Estimates, from a fitted model

Columns: ML-estimated thermal conductivity [W m⁻¹ K⁻¹]; ML-estimated volume per atom [Å³/atom]; ML-estimated heat of formation [eV/atom]
Mg$_2$Ge$_{0.8}$Sn$_{0.2}$ | 3.9 22 -0.35
HfGa$_2$O$_5$ | 5.6 11.6 -2.81
AuSbIr | 10 18.4 -0.11
CaS0.99Mo0.01O4 | 5.6 13.1 -2.45
Ho$_2$Zr$_2$Te$_7$ | 0.8 30 -1.25
KCo2Te0.12S1.88 (I4/mmm) | 2.4 18.8 -0.73
Ru$_{0.75}$Ir$_{0.25}$S$_{1.92}$ | 15 14.9 -0.64
ScMgPd | 22 19.1 -0.66
Ba$_3$MgSb$_4$P$_6$O$_{27}$ | 2.5 13.8 -2.52
KAg$_3$S$_2$ | 0.47 22 -0.50
SrHf0.17Ti0.83O3 | 5.2 12.2 -3.49
Li$_4$H$_6$Te$_2$O$_{11}$ (Fdd2, orthorhombic) | 1.9 9.4 -1.50
TmHoTeO$_6$ | 3.2 13.0 -2.85
Zr$_{0.5}$Ti$_{0.5}$CoSb (F$\bar{4}$3m, cubic) | 12 17.8 -0.71
IF3 | 1.1 17.3 -1.33
Ba$_3$Br$_2$O$_2$ | 1.2 27 -2.89